ML estimates for known or invented materials (not first-principles results).

At the ML model of the study of a defect (r2SCAN, against HSE06's band edges) level, Ge on S's site in MgBe2S3 (Cc) (remark: further charges may be stable) shows a defect's formation energy in mid-gap, under the growth that favours it of 2.77 eV.
According to an ML model of the study of a defect (r2SCAN, against HSE06's band edges), interstitial H in PdSi64 (P-43m) (remark: further charges may be stable) has a defect's formation energy in mid-gap, under the growth that favours it of 1.47 eV.
According to ML-r2SCAN+rVV10 with HSE06 band edges, a substitutional Al impurity at the Be site (Al$_{Be}$) in BeMgTe$_2$ (P-4m2) (in the growth that favours it most) (remark: further charges may be stable) has a formation energy with Fermi level in mid gap of 0.16 eV.
According to ML-r2SCAN with HSE06 band edges, a substitutional Cl impurity at the O site (Cl$_{O}$) in ordoñezite (O$_6$Sb$_2$Zn) (in the growth that favours it most) (remark: further charges may be stable) has a formation energy with Fermi level in mid gap of 1.50 eV.
According to an ML model of the study of a defect (r2SCAN, against HSE06's band edges, with one trapped carrier's self-interaction removed), Si on Te's site in Be4Te3S (I-42m) (remark: further charges may be stable) has a defect's formation energy in mid-gap, under the growth that favours it of 2.48 eV.
According to ML-r2SCAN+rVV10 with HSE06 band edges, a substitutional Mn impurity at the Sc site (Mn$_{Sc}$) in SbScTe$_3$ (Pnma) (in the growth that favours it most) (remark: further charges may be stable) has a formation energy with Fermi level in mid gap of 0.02 eV.
At the ML-r2SCAN with HSE06 band edges level, interstitial O in Rb2TiO3 (Cmcm) (in the growth that favours it most) (remark: further charges may be stable) shows a formation energy with Fermi level in mid gap of 1.38 eV.
At the ML model of the study of a defect (r2SCAN+rVV10, against HSE06's band edges, with one trapped carrier's self-interaction removed) level, the Ti vacancy (V$_{Ti}$) in Li$_2$S$_3$Ti (C2/m) (remark: further charges may be stable) shows a defect's formation energy in mid-gap, under the growth that favours it of 2.09 eV.
At the ML-r2SCAN with HSE06 band edges level, Li on Be's site in BeSe (F-43m) (in the growth that favours it most) (remark: further charges may be stable) shows a formation energy with Fermi level in mid gap of 0.06 eV.
According to ML-r2SCAN+rVV10 with HSE06 band edges, a substitutional Mn impurity at the In site (Mn$_{In}$) in Ba$_2$BiInSe$_5$ (Cmc2$_1$) (in the growth that favours it most) (remark: further charges may be stable) has a formation energy with Fermi level in mid gap of -0.05 eV.
At the ML-r2SCAN with HSE06 band edges level, a substitutional Ta impurity at the Ti site (Ta$_{Ti}$) in Ca$_2$O$_4$Ti (P2$_1$/c) (in the growth that favours it most) (remark: further charges may be stable) shows a formation energy with Fermi level in mid gap of -0.55 eV.
According to an ML model of the study of a defect (r2SCAN+rVV10, against HSE06's band edges), a Be interstitial (Be_i) in Cd4 S1 Se1 Te2 (I-42m) (remark: further charges may be stable) has a defect's formation energy in mid-gap, under the growth that favours it of 1.32 eV.
At the ML model of the study of a defect (r2SCAN, against HSE06's band edges) level, interstitial Li in Mg4Ta2O9 (P-3c1) (remark: further charges may be stable) shows a defect's formation energy in mid-gap, under the growth that favours it of -0.43 eV.
At the ML-r2SCAN with HSE06 band edges level, As on S's site in CdS2 (Pa-3) (in the growth that favours it most) (remark: further charges may be stable) shows a formation energy with Fermi level in mid gap of 1.11 eV.
According to ML-r2SCAN with HSE06 band edges, a substitutional Ru impurity at the B site (Ru$_{B}$) in B$_4$BiGa$_3$O$_{12}$ (R32) (in the growth that favours it most) (remark: further charges may be stable) has a formation energy with Fermi level in mid gap of 2.41 eV.
According to an ML model of the study of a defect (r2SCAN+rVV10, against HSE06's band edges), H_i in KDyTe2 (R-3m) (remark: further charges may be stable) has a defect's formation energy in mid-gap, under the growth that favours it of 1.90 eV.
At the ML-r2SCAN+rVV10 with HSE06 band edges level, a substitutional P impurity at the S site (P$_{S}$) in AsBi$_2$S$_2$ (C2/m) (in the growth that favours it most) (remark: further charges may be stable) shows a formation energy with Fermi level in mid gap of 0.54 eV.
At the ML-r2SCAN+rVV10 with HSE06 band edges level, antisite Se on the Hg sublattice (Se$_{Hg}$) in HgSe$_2$Sr (Pmc2$_1$) (in the growth that favours it most) (remark: further charges may be stable) shows a formation energy with Fermi level in mid gap of 1.00 eV.
At the ML model of the study of a defect (r2SCAN, against HSE06's band edges) level, a substitutional Pd impurity at the In site (Pd$_{In}$) in InS (Pnnm) (remark: further charges may be stable) shows a defect's formation energy in mid-gap, under the growth that favours it of 2.42 eV.
At the ML model of the study of a defect (r2SCAN, against HSE06's band edges) level, H at an interstitial site (H$_{i}$) in Ge$_3$OSi (P3) (remark: further charges may be stable) shows a defect's formation energy in mid-gap, under the growth that favours it of 1.46 eV.
According to ML-r2SCAN with HSE06 band edges, S on F's site in BiGeF5 (P1) (in the growth that favours it most) (remark: further charges may be stable) has a formation energy with Fermi level in mid gap of 1.38 eV.
At the ML-r2SCAN with HSE06 band edges level, O vacancy in SrTiO3 (R-3) (in the growth that favours it most) (remark: further charges may be stable) shows a formation energy with Fermi level in mid gap of -1.39 eV.
At the ML-r2SCAN with HSE06 band edges level, Mo on Mg's site in BaMgAsF (P4/nmm) (in the growth that favours it most) (remark: further charges may be stable) shows a formation energy with Fermi level in mid gap of 1.41 eV.
At the ML-r2SCAN+rVV10 with HSE06 band edges level, Tl on Pb's site in PbO (P4/nmm) (in the growth that favours it most) (remark: further charges may be stable) shows a formation energy with Fermi level in mid gap of 0.08 eV.